At the ML-r²SCAN level, CaMg on amorphous HfSiO4 (remark: a learned potential made the glass; this method failed a lab check) shows an effective work function (EWF) of 3.64 eV.
According to ML-r²SCAN, In3Ni on amorphous ZrO2 (remark: a learned potential made the glass; this method failed a lab check) has an effective work function (EWF) of 4.02 eV.
According to ML-r²SCAN, crystalline Zr3Pb on amorphous Al2O3 (remark: a learned potential made the glass; this method failed a lab check) has an effective work function (EWF) of 3.69 eV.
At the ML-r²SCAN level, crystalline AlMo on amorphous Al2O3 with 4.5 O/nm² between them (remark: a learned potential made the glass; this method failed a lab check) shows an effective work function (EWF) of 4.22 eV.
At the ML-r²SCAN level, a crystalline Nb₃Ru gate on a-Al₂O₃ (remark: a learned potential made the glass; this method failed a lab check) shows an effective work function (EWF) of 4.10 eV.
According to ML-r²SCAN, a Zr₃Y gate on a-HfO₂ (remark: a learned potential made the glass; this method failed a lab check) has an effective work function (EWF) of 3.36 eV.
At the ML-r²SCAN level, crystalline TaZrC2 on amorphous ZrO2 (remark: a learned potential made the glass; this method failed a lab check) shows an effective work function (EWF) of 3.87 eV.
According to ML-r²SCAN, a Zr₃Mo gate on a-ZrO₂, interfacial oxygen 4.5 nm⁻² (remark: a learned potential made the glass; this method failed a lab check) has an effective work function (EWF) of 3.61 eV.
At the ML-r²SCAN level, a crystalline Ta₃MoN₄ gate on a-Al₂O₃, interfacial oxygen 7 nm⁻² (remark: a learned potential made the glass; this method failed a lab check) shows an effective work function (EWF) of 5.76 eV.
According to ML-r²SCAN, a crystalline Ta₃Ni gate on a-ZrO₂ (remark: a learned potential made the glass; this method failed a lab check) has an effective work function (EWF) of 3.74 eV.
According to ML-r²SCAN, TiCo on amorphous HfO2 with 7 O/nm² between them (remark: a learned potential made the glass; this method failed a lab check) has an effective work function (EWF) of 3.89 eV.
According to ML-r²SCAN, a crystalline IrZrC₂ gate on a-HfO₂, interfacial oxygen 4.5 nm⁻² (remark: a learned potential made the glass; this method failed a lab check) has an effective work function (EWF) of 3.95 eV.